Machine-learning estimates, not calculations

Compound, Functional, Remark, Result
Pca21 HfO2(100) on Pnma SrCaSn(100), ML-predicted r2SCAN+rVV10, -, work of separation (WoS) 1.05 J/m^2
cubic HoTe(100)/orthorhombic PbBr2(100) interface, ML-predicted r2SCAN+rVV10, this method failed a lab check: work of separation, work of separation (WoS) 0.65 J/m^2
Pm-3m TiRe(110) on Fm-3m Co2MnGa(100), ML-predicted r2SCAN+rVV10, -, work of separation (WoS) 5.27 J/m^2
cubic Cr(110)/tetragonal Sn(100) interface, ML-predicted r2SCAN+rVV10, -, work of separation (WoS) 2.67 J/m^2
hexagonal Co(10-10)/orthorhombic CuSbS2(001) interface, ML-predicted r2SCAN+rVV10, this method failed a lab check: work of separation, work of separation (WoS) 1.99 J/m^2
Au(111)/HfO2(110) (polar orthorhombic hafnia type), ML-predicted r2SCAN+rVV10, this method failed a lab check: a work of adhesion's change between two substrates, interfacial cleavage energy 1.03 J/m^2
Fm-3m DyH2(111) on P-3m1 CaMg2N2(0001), ML-predicted r2SCAN+rVV10, this method failed a lab check: work of separation, work of separation (WoS) 1.35 J/m^2
Pm-3m TbHg(110) on P63mc GaN(11-20), ML-predicted r2SCAN+rVV10, this method failed a lab check: work of separation, work of separation (WoS) 2.11 J/m^2
tetragonal Bi2O2Se(103)/orthorhombic Bi2Al4O9(100) interface, ML-predicted r2SCAN+rVV10, -, work of separation (WoS) 0.37 J/m^2
C2/m TaAs2(20-1) on Fm-3m Na2Te(111), ML-predicted r2SCAN+rVV10, this method failed a lab check: work of separation, work of separation (WoS) 0.43 J/m^2
cubic CeO2(111)/orthorhombic PtF4(110) interface, ML-predicted r2SCAN+rVV10, -, work of separation (WoS) 1.04 J/m^2
Fm-3m BaO(100) on F-43m AlSb(100), ML-predicted r2SCAN+rVV10, -, work of separation (WoS) 1.08 J/m^2
monoclinic LaTaO4(100)/orthorhombic NdScO3(100) interface, ML-predicted r2SCAN+rVV10, -, work of separation (WoS) 1.6 J/m^2
R-3m TlErS2(0001) on R-3m Ba2NF(01-12), ML-predicted r2SCAN+rVV10, -, work of separation (WoS) 1.08 J/m^2
tetragonal GeO2(101)/orthorhombic BaI2(001) interface, ML-predicted r2SCAN+rVV10, -, work of separation (WoS) 0.48 J/m^2
P-6m2 NbN(10-12) on Pm-3m NbO(100), ML-predicted r2SCAN+rVV10, -, work of separation (WoS) 4.79 J/m^2